Machine-learning estimates for real and hypothetical materials.

compound; theory; remark; result
Ca2Ta2O7(110) (Fd-3m)/DyNiSb(110) (F-43m); ML-r²SCAN+rVV10 with HSE06 band edges; 4f levels left out; band offset VBM(Ca2Ta2O7) − VBM(DyNiSb) -3.10 eV
InSbS3(001) (Pnma)/MgS(100) (Fm-3m); ML-r²SCAN+rVV10 with HSE06 band edges; -; band offset VBM(InSbS3) − VBM(MgS) -0.60 eV
Immm Sr2PdO3(001) on R3m GeTe(11-20); ML-r²SCAN+rVV10 with HSE06 band edges; -; band offset VBM(Sr2PdO3) − VBM(GeTe) -0.72 eV
ZnAl2O4(100) (Fd-3m)/BaZnOS(110) (Cmcm); ML-r²SCAN+rVV10 with HSE06 band edges; -; band offset VBM(ZnAl2O4) − VBM(BaZnOS) -2.37 eV
MgI2(0001) (P-3m1)/PbF4(001) (I4/mmm); ML-r²SCAN+rVV10 with HSE06 band edges; -; band offset VBM(MgI2) − VBM(PbF4) 3.60 eV
PbClF(001) (P4/nmm)/KNbO3(010) (Amm2), lattice match 4; ML-r²SCAN+rVV10 with HSE06 band edges; -; band offset VBM(PbClF) − VBM(KNbO3) 0.11 eV
ZnIn2Se4(100) (I-4)/AlAs(110) (F-43m), lattice match 3; ML-r²SCAN+rVV10 with HSE06 band edges; -; band offset VBM(ZnIn2Se4) − VBM(AlAs) -0.43 eV
Cd2GeAs4(001) (Pnma)/CdCN2(01-12) (R-3m); ML-r²SCAN+rVV10 with HSE06 band edges; -; band offset VBM(Cd2GeAs4) − VBM(CdCN2) 1.01 eV
TiS3(001) (P21/m)/MgB4(001) (Pnma), lattice match 2; ML-r²SCAN+rVV10 with HSE06 band edges; -; band offset VBM(TiS3) − VBM(MgB4) -0.72 eV
FeS2(100) (Pa-3)/Ag3AsS4(110) (Pmn21); ML-r²SCAN+rVV10 with HSE06 band edges; -; band offset VBM(FeS2) − VBM(Ag3AsS4) -0.30 eV
AlF3(10-14) (R-3c)/Ge(100) (Fd-3m); ML-r²SCAN+rVV10 with HSE06 band edges; -; band offset VBM(AlF3) − VBM(Ge) -7.25 eV
P41212 TeO2(110) on R-3m YOF(0001), fit 3; ML-r²SCAN+rVV10 with HSE06 band edges; -; band offset VBM(TeO2) − VBM(YOF) 0.78 eV
AlP(110) (F-43m)/ZnGa2O4(110) (Fd-3m), lattice match 2; ML-r²SCAN+rVV10 with HSE06 band edges; -; band offset VBM(AlP) − VBM(ZnGa2O4) 2.47 eV
AgScO2(0001) (R-3m)/SnSe(100) (Pnma); ML-r²SCAN+rVV10 with HSE06 band edges; -; band offset VBM(AgScO2) − VBM(SnSe) -0.50 eV
Sr3V2O8(0001) (R-3m)/GaN(11-20) (P63mc); ML-r²SCAN+rVV10 with HSE06 band edges; -; band offset VBM(Sr3V2O8) − VBM(GaN) -1.96 eV
BaTe3(001) (P-421m)/YF3(101) (Pnma); ML-r²SCAN+rVV10 with HSE06 band edges; -; band offset VBM(BaTe3) − VBM(YF3) 4.94 eV